- PbCuEr (space group P6₃mc, hexagonal): ML-r²SCAN ωp 2.03 eV
- Rh₈GeTe₇ (space group P1̄, triclinic): ML-r²SCAN ωp 2.44 eV
- AuCu₄In₂Ge₃ (space group P4̄m2, tetragonal): ML-r²SCAN ωp 6.13 eV
- Rh₃PtNi₁₀Sc₄ (space group P4/mmm, tetragonal): ML-r²SCAN ωp 3.43 eV
- RuCr₈ (space group I4/mmm, tetragonal): ML-r²SCAN ωp 2.23 eV
- GaWNb₆ (space group Pm3̄, cubic): ML-r²SCAN ωp 3.35 eV
- Mn2Fe4Ga2C (space group P4/mmm): ML-r²SCAN ωp 3.63 eV
- PtAl₄Ti₃C₇ (space group R3̄m, rhombohedral): ML-r²SCAN r2SCAN plasma frequency 2.89 eV
- Mo₆Zn₅Hf (space group P4/mmm, tetragonal): ML-r²SCAN r2SCAN plasma frequency 3.53 eV
- Ti5Re3 (space group P63/mcm): ML-r²SCAN ωp 2.99 eV
- Co₃Ni₃S₈ (space group I4/mcm, tetragonal): ML-r²SCAN ωp 2.21 eV
- FePdRhNb (space group I4̄m2, tetragonal): ML-r²SCAN ωp 4.62 eV